- AlAs/In0.3125Al0.25Ga0.4375As0.25P0.75 heterojunction (substrate: Si(001)): ML-HSE06 with spin–orbit coupling (remark: this method failed a lab check) barrier height for electrons going from AlAs to In0.3125Al0.25Ga0.4375As0.25P0.75 0.25 eV
- In0.8125Al0.1875As0.1875P0.8125/InxAl1−xAs (x = 0.9375) heterojunction (substrate: AlP(001)): ML-HSE06 with spin–orbit coupling (remark: this method failed a lab check) barrier height for electrons going from In0.8125Al0.1875As0.1875P0.8125 to In0.9375Al0.0625As -0.52 eV
- Hg0.6875Zn0.1875Cd0.125S0.0625Te0.9375/ZnxMg1−xTe (x = 0.0625) heterojunction (substrate: CdTe(001)): ML-HSE06 with spin–orbit coupling (remark: this method failed a lab check) barrier height for electrons going from Hg0.6875Zn0.1875Cd0.125S0.0625Te0.9375 to Zn0.0625Mg0.9375Te 1.72 eV
- InxGa1−xAs (x = 0.5625)/InxAl1−xAs (x = 0.1875) heterojunction (substrate: In0.525Ga0.475P(001)): ML-HSE06 with spin–orbit coupling (remark: this method failed a lab check) barrier height for electrons going from In0.5625Ga0.4375As to In0.1875Al0.8125As 0.62 eV
- InSb/InxGa1−xAs (x = 0.375) heterojunction (substrate: GaAs(001)): ML-HSE06 with spin–orbit coupling (remark: this method failed a lab check) barrier height for electrons going from InSb to In0.375Ga0.625As 0.03 eV
- In0.125Al0.8125Ga0.0625As/AlxGa1−xAs (x = 0.125) heterojunction (substrate: GaAs(001)): ML-HSE06 with spin–orbit coupling (remark: this method failed a lab check) barrier height for electrons going from In0.125Al0.8125Ga0.0625As to Al0.125Ga0.875As -0.09 eV
- ZnxCd1−xSe (x = 0.4375)/In0.9375Al0.0625As0.4375P0.5625 heterojunction (substrate: ZnS0.0625Te0.9375(001)): ML-HSE06 with spin–orbit coupling (remark: this method failed a lab check) barrier height for electrons going from Zn0.4375Cd0.5625Se to In0.9375Al0.0625As0.4375P0.5625 -0.10 eV
- InP/In0.3125Al0.25Ga0.4375As heterojunction (substrate: GaAs0.0625Sb0.9375(001)): ML-HSE06 with spin–orbit coupling (remark: this method failed a lab check) barrier height for electrons going from InP to In0.3125Al0.25Ga0.4375As -0.06 eV
- AlAs/AlAs heterojunction (substrate: GaAs(001)): ML-HSE06 with spin–orbit coupling (remark: this method failed a lab check) barrier height for electrons going from the first layer to the second layer 0.00 eV
- InP1−xSbx (x = 0.125)/InxAl1−xAs (x = 0.3125) heterojunction (substrate: InP(001)): ML-HSE06 with spin–orbit coupling (remark: this method failed a lab check) barrier height for electrons going from InP0.875Sb0.125 to In0.3125Al0.6875As 0.58 eV
- Hg0.125Zn0.875Se/GaAs0.5625Sb0.4375 on ZnSe(001): ML-HSE06 with spin–orbit coupling (remark: this method failed a lab check) barrier height for electrons going from Hg0.125Zn0.875Se to GaAs0.5625Sb0.4375 0.27 eV
- Si1−xGex (x = 0.84375)/Si heterojunction (substrate: Ge(001)): ML-HSE06 with spin–orbit coupling (remark: this method failed a lab check) barrier height for electrons going from Si0.15625Ge0.84375 to Si -0.79 eV